About these data: all values are estimated by a machine-learned model of the named method and are neither calculated nor measured. Some random noise has been added.

ML-r2SCAN+rVV10 predicts the relaxed work of separation (cost per unit area of detaching the film, with the impurity on the more favourable face) for the Os (0001)/β-gallia-structured Ga2O3 (100) boundary decorated with O impurities at 1.9e14 cm⁻² (remark: this method failed a lab check: a work of adhesion's change between two substrates) to be about 0.7 J m-2.
For the association energy for neutral pair from neutral constituents (energy released on pairing) of the $\mathrm{Al_{B}}$-$\mathrm{Fe_{i}}$ associate in h-BN, ML-hybrid DFT (HSE06) yields about 1.41 eV.
Note on interstitial Cr held at a single Be3V defect in diamond-cubic Ge (Fd-3m): interstitial detachment energy (cost of moving the added interstitial far from the cluster, all species neutral) with ML-hybrid DFT (HSE06) is 2.0 eV.
At the ML-hybrid DFT (HSE06) level, the complex binding energy (> 0 is attractive) for neutral pair from neutral constituents for the arsenic–nitrogen complex (AsO–NO) in wurtzite beryllium oxide (#186) is 2.1 eV.
Evaluating the interface segregation energy (lowest-energy interface site minus semiconductor bulk site) for H at an interstitial site at the plane of contact between ZrGe and SiGe (001) (remark: an idealized interface) with ML-DFT (r2SCAN) gives -1.57 eV.
The work of separation (relaxed separated slabs minus the joined interface, per unit area, with the impurity on its preferred side) obtained with ML-r2SCAN+rVV10 for a film of In (101) on Al-terminated AlB2 (0001) with a sheet density of 8.6e14 F atoms per cm² at the interface (remark: this method has passed no lab check, and failed one on pairs that react) is 0.6 J m-2.
[ML-r2SCAN+rVV10] The relaxed interfacial work of separation for the TiN (001)/TiSi-terminated Ti5Si3 (0001) junction incorporating Cl at a coverage of 2/3 ML (remark: this method has passed no lab check, and failed one on pairs that react) is 1.48 J m-2.
The binding energy (positive if they attract) (between neutral defects) that ML-hybrid DFT (HSE06) assigns to Al on Ge's site next to interstitial Fe in diamond-cubic Ge (Fd-3m) is 1.08 eV.
When the Si_{Ge}–Zn_{Ge} pair in diamond-cubic Ge (Fd-3m) is treated with ML-hybrid DFT (HSE06), the binding energy (neutral pair from neutral constituents, isolated defects minus complex) is about 0.2 eV.
For reference, the ML-hybrid DFT (HSE06) binding energy (positive if they attract) (between neutral defects) for Nb on Zn's site next to interstitial Cu in zinc-blende ZnSe (F-43m) is 1.1 eV.
This section concerns the Cu-Sc pair (Cuᵢ–Sc(B)) in cubic AsB, whose association energy for neutral defects (energy cost of separating the pair) in ML-hybrid DFT (HSE06) is 1.67 eV.
With the ML-DFT (r2SCAN) functional, the segregation energy (minimum dopant energy over interface sites minus its energy within the semiconductor) for Sc (hcp) on SiGe (110) with an interstitial Li atom at the interface (remark: an idealized interface) works out to -0.7 eV.
The ML-DFT (r2SCAN) data give the relaxed work of adhesion for bixbyite-structured In2O3 (110) coated with Ta (110), with 4.1e14 atoms/cm² of H at the boundary (remark: not checked against measurements) as 2.6 J m-2.
As for a layer of CuAu (101) on a substrate of Hf-terminated HfB2 (0001) with S at a coverage of 3/4 ML sandwiched between them (remark: this method has passed no lab check, and failed one on pairs that react), the work of separation (relaxed separated slabs minus the joined interface, per unit area, with the impurity on its preferred side) with ML-r2SCAN+rVV10 comes out at 0.74 J m-2.
This section concerns magnesium incorporated on the tin sublattice adjacent to a vacant oxygen site in rutile SnO2 (P4_2/mnm, #136), whose association energy (neutral defects, energy released on pairing) in ML-hybrid DFT (HSE06) is 4.1 eV.
The predicted interfacial dopant segregation energy for C occupying one Ge site where Y3Si5 meets Ge (001) (remark: an idealized interface), using ML-DFT (r2SCAN), is -1.1 eV.
